Estimates, from a fitted model

# ML-estimated formation enthalpy [eV/atom]; ML-estimated highest phonon frequency [cm⁻¹]; ML-estimated bulk modulus B [GPa]; ML-estimated Debye temperature Θ_D [kelvin]
Sm4SO7 is -3.36, 785, 134, 372
Cs2NaInBr6 is -1.70, 210, 18.2, 147
LiW2IO7 is -1.95, 977, 63, 274
CeB0.18Ni4.82 is -0.32, 377, 158, 376
PrAgF4 is -3.25, 417, 77, 282
Ba4MnBi2Pb2O11 is -2.04, 657, 65, 245
Sr(SbO2)2 is -2.05, 710, 30.8, 241
PtSe is -0.32, 275, 104, 192
Cs3TbGaCl9 is -2.24, 343, 16.5, 161
Na4MnAs2 is -0.55, 271, 28.6, 257
SmTl2.85Sn0.15 is -0.38, 129, 51, 143
Sc2CuAsF13 is -3.08, 771, 19.4, 290
BrCs4FO4 is -1.49, 704, 20.0, 148
P2_1 PH8CNO3 is -0.85, 3194, 17.6, 353
Rb4CaCl6 is -2.42, 223, 17.6, 185
In3Au2 is -0.25, 141, 73, 155
AgSe is -0.10, 201, 40.8, 152
SrZn2Br6 is -1.58, 227, 19.0, 154
Ce3AlN0.912C0.038 is -0.87, 402, 68, 250
YLuCl4O7 is -1.72, 946, 39.5, 251
ScBe3 is -0.25, 643, 99, 812
Al7Cd is 0.01, 310, 73, 368
Mg2H3Br is -0.66, 1345, 35.7, 417
ZrSb is -0.90, 227, 95, 300